All results below come from a machine-learned surrogate that estimates what the named method would give; none is a calculation or measurement. Some random noise has been added.

For reference, the estimated DFT (r2SCAN) segregation energy (best interface site versus semiconductor bulk, negative values favour pile-up) for interstitial Zr at the Sr/Si(110) interface (remark: an idealized interface) is -2.20 eV.
If estimated DFT (r2SCAN) is used for the Zn-on-Ge substitution at the interface between Tl and Ge(001) (remark: an idealized interface), the resulting segregation energy (minimum dopant energy over interface sites minus its energy within the semiconductor) is -0.7 eV.
Estimated DFT (r2SCAN) | NbCrN on Si(001) with Bi on a host lattice site at the interface (remark: an idealized interface) | interface segregation energy (lowest-energy interface site minus semiconductor bulk site) | -1.00 eV
Within estimated DFT (r2SCAN), the segregation energy (dopant energy at the best interface site minus that inside the semiconductor) for Mg occupying one Si site at the interface of SiGe(001) with an overlayer of Nb (remark: an idealized interface) comes to about -2.62 eV.
Estimated DFT (r2SCAN) | one Zn atom in place of a host Ge atom placed at the ErSi-on-Ge(001) interface (remark: an idealized interface) | interfacial segregation energy (energy at the preferred interface site, taking the semiconductor interior as zero) | -1.54 eV
Checked the estimated DFT (r2SCAN) bulk-to-interface transfer energy (dopant energy at the best interface site minus that in the semiconductor) for the S interstitial at the Si(111) face beneath a layer of K (remark: an idealized interface) and got -5.1 eV.
Applied to an extra Cu atom between lattice sites where Mo₃Ge meets Si(001) (remark: an idealized interface), estimated DFT (r2SCAN) gives the bulk-to-interface transfer energy (dopant energy at the best interface site minus that in the semiconductor) as -1.6 eV.
With exchange and correlation described by estimated DFT (r2SCAN), the dopant segregation energy (positive if the dopant prefers the semiconductor interior to every interface site) for an extra W atom between lattice sites at the boundary between Si(111) and a film of YRh (remark: an idealized interface) is about -1.2 eV.
The entry for the PdAs₂/Si(001) interface with an extra Ti atom between lattice sites (remark: an idealized interface) records the estimated DFT (r2SCAN) segregation energy as about -2.53 eV.
The estimated DFT (r2SCAN) value of the segregation energy (final minus initial energy as the dopant leaves the semiconductor interior for the best interface site) for a single Bi atom replacing Si at the YRh₂/Si(001) interface (remark: an idealized interface) is -1.1 eV.
What does estimated DFT (r2SCAN) give for the segregation energy (best interface site versus semiconductor bulk, negative values favour pile-up) of the LaNi₃/Si(111) heterointerface hosting an interstitial Fe atom (remark: an idealized interface)? -2.3 eV.
The estimated DFT (r2SCAN) result for the best-site segregation energy of C at a site normally held by Ge at the interface of Ge(001) with an overlayer of PtGe₂ (remark: an idealized interface) is -0.4 eV.
